About these data: all values are estimated by a machine-learned model of the named method and are neither calculated nor measured. Some random noise has been added.

Within ML-HSE06, the defect binding energy (pair and separate parts all uncharged, positive means bound) for the first-neighbour pair formed by C on the Ge sublattice and the S-on-Si substitution in SiGe (F-43m) comes to 1.1 eV.
Within the ML-HSE06 approximation, the association energy (energy released on pairing, with all species neutral) for the first-neighbour pair formed by substitutional Nb on the Si site and a single H interstitial in SiGe takes the value 1.5 eV.
For a system consisting of a complex of Zn at a site normally held by Si and Al at an interstitial site at nearest-neighbour separation in SiGe, ordered as zinc blende (the real alloy is random), the ML-HSE06 neutral-pair binding energy (positive when the pair is more stable than its separate neutral parts) is 2.3 eV.
Applied to a pair of adjacent defects in germanium comprising Cd substituting for Ge and Co at an interstitial site, ML-HSE06 gives the pair stabilization energy (energy saved by combining two neutral defects into a neutral complex) as about 1.4 eV.
If you need the defect binding energy (pair and separate parts all uncharged, positive means bound) for the first-neighbour pair formed by a single Nb atom replacing Si and the Li interstitial in SiGe (F-43m), ML-HSE06 gives about 0.5 eV.
When an interstitial W atom at the Si(111) face beneath a layer of Gd5Si3 (remark: an idealized interface) is treated with ML-r2SCAN, the segregation energy (negative when the best interface site is more stable than a site inside the semiconductor) is -3.03 eV.
The ML-HSE06 number for the pair binding energy of Mo occupying one Si site next to Nb on the Si sublattice in silicon (remark: all defects neutral) is 3.0 eV.
If ML-r2SCAN is used for one Pt atom in an interstitial position in the interfacial region of ScGa/SiGe(110) (remark: an idealized interface), the resulting bulk-to-interface transfer energy (dopant energy at the best interface site minus that in the semiconductor) is about -2.3 eV.
The table lists the ML-r2SCAN interface segregation energy (lowest-energy interface site minus semiconductor bulk site) for the Sn-on-Si substitution at the boundary between Si(111) and a film of Mo3P (remark: an idealized interface) as about -0.1 eV.
For the P-on-O substitution and one Sn atom in place of a host Zr atom on neighbouring sites in ZrSiO4, the binding energy (neutral pair relative to its separate neutral parts, positive if bound) expected from ML-HSE06 is 0.30 eV.
With exchange and correlation described by ML-HSE06, the neutral complex binding energy for the 1NN complex of the Ge_B substitutional defect with Sr occupying one B site in BAs is 0.99 eV.
Based on ML-HSE06, the trap binding energy (last interstitial only, all species neutral, positive if trapped) for a complex of one vacancy and three As on adjoining lattice sites in Si after capturing interstitial Ag is estimated at 3.8 eV.
Based on ML-HSE06, the pair binding energy (neutral charge states, negative if unbound) for β-Si3N4 containing interstitial S and a single O atom replacing N as nearest neighbours is estimated at about 2.8 eV.
For silicon with Pd at a site normally held by Si sitting right next to the Y-on-Si substitution (remark: all defects neutral), we find the ML-HSE06 defect-pair binding energy to be 2.2 eV.
Applied to a complex of an extra H atom between lattice sites and substitutional Bi on the Si site at nearest-neighbour separation in zircon, ZrSiO4, ML-HSE06 gives the association energy (energy released on pairing, with all species neutral) as about 1.70 eV.
For one H atom in place of a host O atom and Li substituting for Be on neighbouring sites in BeO, the pairing energy (isolated neutral defects minus neutral pair, positive if bound) expected from ML-HSE06 is 2.1 eV.
